These calculated values have been blurred a little, so none is exact

{"formula": "Rh", "case": "diffusion of interstitial F", "xc": "approximate DFT (r2SCAN)", "migration energy (E_m) for three-dimensional transport [eV]": 0.84}
{"formula": "AlN", "case": "migration of the La_Al–Vac_Al pair, 3- charge state", "xc": "approximate DFT (r2SCAN)", "2D migration barrier in the (0 0 1) plane [eV]": 2.94}
{"formula": "α-quartz GeO2", "sg": "P3121, trigonal", "case": "diffusion of interstitial Au, 1+ charge state", "xc": "approximate DFT (r2SCAN)", "migration energy barrier along the [0 0 1] direction [eV]": 0.16}
{"formula": "zircon-type ZrSiO4", "sg": "I41/amd, tetragonal", "case": "diffusion of interstitial Ga, 3+ charge state", "xc": "approximate DFT (r2SCAN)", "migration energy barrier along the [0 0 1] direction [eV]": 0.3}
{"formula": "bixbyite In2O3", "sg": "Ia-3, cubic", "case": "diffusion of interstitial P, 5+ charge state", "xc": "approximate hybrid DFT (HSE06)", "remark": "r2SCAN's barrier changed by -0.57 eV from the smaller supercell to the larger, so it may not be converged in the cell's size", "migration energy (E_m) for three-dimensional transport [eV]": 1.84}
{"formula": "La2O3", "sg": "P-3m1", "case": "Mn migration by the interstitial mechanism, hexagonal, charge +3, unpaired electrons: 4", "xc": "approximate DFT (r2SCAN)", "remark": "The lowest form's or the saddle's largest moves, in the smaller cell and then in HSE06, add up to over 0.8 Å, so HSE06's value is less sure", "2D migration barrier in the (0 0 1) plane [eV]": 1.37}
{"formula": "monoclinic HfO2", "sg": "P21/c, monoclinic", "case": "diffusion of interstitial Ti, 4+ charge state", "xc": "approximate DFT (r2SCAN)", "migration energy barrier along the [1 0 1] direction [eV]": 2.53}
{"formula": "SiGe", "sg": "F-43m", "case": "H migration by the interstitial mechanism, ordered zinc-blende, charge +1", "xc": "approximate DFT (r2SCAN)", "migration energy (E_m) for three-dimensional transport [eV]": 0.5}
{"formula": "θ-Al2O3", "sg": "C2/m, monoclinic", "case": "migration of the Zr_Al–Vac_Al pair, 2- charge state", "xc": "approximate hybrid DFT (HSE06)", "migration energy barrier along the [0 1 0] direction [eV]": 2.48}
{"formula": "monoclinic ZrO2", "sg": "P21/c, monoclinic", "case": "diffusion of interstitial Ru, 4+ charge state, unpaired electrons: 2", "xc": "approximate hybrid DFT (HSE06)", "migration energy barrier along the [1 0 1] direction [eV]": 3.25}
{"formula": "Mo", "case": "migration of the Mn_Mo–Vac_Mo pair", "xc": "approximate DFT (r2SCAN)", "migration energy (E_m) for three-dimensional transport [eV]": 1.46}
{"formula": "Ge", "case": "migration of the Bi_Ge–Vac_Ge pair, 2- charge state, unpaired electrons: 1", "xc": "approximate hybrid DFT (HSE06)", "remark": "At the lowest form or the saddle a carrier is only weakly bound, and spreads over much of the supercell; The program warned of excitonic_instability at the lowest form or on the highest hop, so an electronic state may not be the lowest", "migration energy (E_m) for three-dimensional transport [eV]": 1.31}
{"formula": "fluorite-type CaF2", "sg": "Fm-3m, cubic", "case": "diffusion of interstitial Ag, neutral charge state, unpaired electrons: 1", "xc": "approximate DFT (r2SCAN)", "migration energy (E_m) for three-dimensional transport [eV]": 1.38}
{"formula": "α-quartz SiO2", "sg": "P3221, trigonal", "case": "migration of the C_O–Vac_O pair, 2- charge state", "xc": "approximate DFT (r2SCAN)", "remark": "The r2SCAN search in the smaller supercell gave a path whose top lies 0.4 eV above this path's highest saddle in that same cell; In r2SCAN a form with the empty site further from the guest, or the host further rearranged, lies up to 0.8 eV below the lowest compact form; The r2SCAN search in 72 sites also met a path whose top is at only about 4.2 eV; The lowest form's or the saddle's largest moves, in the smaller cell and then in HSE06, add up to over 0.8 Å, so HSE06's value is less sure", "migration energy barrier along the [0 0 1] direction [eV]": 4.75}
{"formula": "CdTe", "case": "diffusion of interstitial Ni, 1+ charge state, unpaired electrons: 1", "xc": "approximate DFT (r2SCAN)", "remark": "The search reached its limit of time before it had tried every likely hop, so a lower path is likelier than usual", "migration energy (E_m) for three-dimensional transport [eV]": 1.3}
{"formula": "diamond-cubic C", "sg": "Fd-3m, cubic", "case": "diffusion of interstitial Fe, neutral charge state, unpaired electrons: 2", "xc": "approximate hybrid DFT (HSE06)", "migration energy (E_m) for three-dimensional transport [eV]": 0.81}